# Surrogate-model predictions (not first-principles results)

ML-HSE06+SOC run on InGaAs (25% In)/GaAsP (50% P) heterostructure on a (001) GaAs substrate (remark: this method failed a lab check) finished: hole barrier from the first layer into the second = 0.3 eV
ML-HSE06+SOC run on In0.5625Ga0.4375As/GaSb on InP(110) (remark: this method failed a lab check) finished: hole barrier from the first layer into the second = -0.9 eV
ML-HSE06+SOC run on AlAs0.1875P0.625Sb0.1875/Ge heterostructure on a (001) Si0.25Ge0.75 substrate (remark: this method failed a lab check) finished: hole barrier from the first layer into the second = -1.1 eV
ML-HSE06+SOC run on InGaAs (56.25% In)/CdTe heterostructure on a (110) GaSb substrate (remark: this method failed a lab check) finished: hole barrier from the first layer into the second = -0.1 eV
ML-HSE06+SOC run on ZnMgSe (87.5% Zn)/In0.875Al0.125As0.4375P0.5625 heterostructure on a (001) ZnSe substrate (remark: this method failed a lab check) finished: hole barrier from the first layer into the second = -0.9 eV
ML-HSE06+SOC run on InSb/GaSb heterostructure on a (001) GaSb substrate (remark: this method failed a lab check) finished: hole barrier from the first layer into the second = 0.3 eV
ML-HSE06+SOC run on In0.125Ga0.875As0.1875Sb0.8125/InAsSb (6.25% Sb) heterostructure on a (001) Al0.5Ga0.5Sb substrate (remark: this method failed a lab check) finished: hole barrier from the first layer into the second = 0.5 eV
ML-HSE06+SOC run on InAlSb (81.25% In)/InGaP (62.5% In) heterostructure on a (110) InSb substrate (remark: this method failed a lab check) finished: hole barrier from the first layer into the second = 0.2 eV
ML-HSE06+SOC run on In0.3125Ga0.6875As0.125Sb0.875/AlAsSb (87.5% Sb) heterostructure on a (001) GaAs substrate (remark: this method failed a lab check) finished: hole barrier from the first layer into the second = 0.6 eV
ML-HSE06+SOC run on InAlAs (25% In)/AlGaAs (56.25% Al) heterostructure on a (001) GaAs substrate (remark: this method failed a lab check) finished: hole barrier from the first layer into the second = 0.0 eV
ML-HSE06+SOC run on In0.25Al0.1875Ga0.5625P/In0.1875Ga0.8125As0.25P0.75 heterostructure on a (001) MgS0.1875Se0.8125 substrate (remark: this method failed a lab check) finished: hole barrier from the first layer into the second = -0.2 eV
ML-HSE06+SOC run on InGaP (12.5% In)/GaAsP (56.25% P) heterostructure on a (001) GaP substrate (remark: this method failed a lab check) finished: hole barrier from the first layer into the second = -0.3 eV